Estimates for ideal, clean interfaces

With ML-predicted r2SCAN+rVV10, we obtain for lanthanum yttrium oxide (100) (Pnma) on top of KDyS₂(101̄4) (R3̄m) an ideal work of separation (W_sep) of 1.01 J m⁻².